Estimates for ideal, clean interfaces

- Rh(001)–TaN(10−10) (tungsten carbide type) interface: ML-estimated r2SCAN+rVV10 (remark: this method has passed no lab check, and failed one on pairs that react) separation work 3.19 J m-2
- P63/mcm Sc5Si3(0001) on F-43m ZnSe(111)A: ML-estimated r2SCAN+rVV10 (remark: this method failed a lab check: work of separation) ideal work of separation (W_sep) 2.24 J m-2
- face-centered cubic Pd(111)/hexagonal NbN(10-11): ML-estimated r2SCAN+rVV10 ideal work of separation (W_sep) 4.46 J m-2
- I41/amd YSi2(101) on R-3m KSmS2(10-11): ML-estimated r2SCAN+rVV10 (remark: this method failed a lab check: work of separation) ideal work of separation (W_sep) 0.95 J m-2
- Fm-3m Au(110) on P63/mmc Ru(10-10): ML-estimated r2SCAN+rVV10 ideal work of separation (W_sep) 3.2 J m-2
- W(110)–zircon-type YVO4(100) interface: ML-estimated r2SCAN+rVV10 (remark: this method failed a lab check: a work of adhesion's change between two substrates) separation work 1.4 J m-2
- trigonal La2O2S(01-11)/PbFCl-type LaSF(101): ML-estimated r2SCAN+rVV10 ideal work of separation (W_sep) 1.17 J m-2
- orthorhombic PtSi(100)/orthorhombic CuSbS2(001): ML-estimated r2SCAN+rVV10 (remark: this method failed a lab check: work of separation) ideal work of separation (W_sep) 1.78 J m-2
- cubic ScAs(100)/trigonal TiTe2(0001): ML-estimated r2SCAN+rVV10 ideal work of separation (W_sep) 0.43 J m-2
- orthorhombic MoO3(100)/orthorhombic InS(010): ML-estimated r2SCAN+rVV10 ideal work of separation (W_sep) 0.38 J m-2
- cubic TiC(100)/rutile-type IrO2(110): ML-estimated r2SCAN+rVV10 ideal work of separation (W_sep) 3.21 J m-2
- tetragonal MnIr(112)/tetragonal CuGaSe2(110): ML-estimated r2SCAN+rVV10 (remark: this method failed a lab check: work of separation) ideal work of separation (W_sep) 2.14 J m-2
- hexagonal Zn(10-10)/rhombohedral NaYS2(10-11): ML-estimated r2SCAN+rVV10 (remark: this method failed a lab check: work of separation) ideal work of separation (W_sep) 0.58 J m-2
- orthorhombic CuTe(001)/B3 BeTe(100): ML-estimated r2SCAN+rVV10 (remark: this method failed a lab check: work of separation) ideal work of separation (W_sep) 0.32 J m-2
- tetragonal MoO2(100)/cubic SrHg(111): ML-estimated r2SCAN+rVV10 ideal work of separation (W_sep) 1.93 J m-2
- rhombohedral Pd20Te7(11-20)/rhombohedral ZnPtF6(01-12): ML-estimated r2SCAN+rVV10 (remark: this method failed a lab check: work of separation) ideal work of separation (W_sep) 0.77 J m-2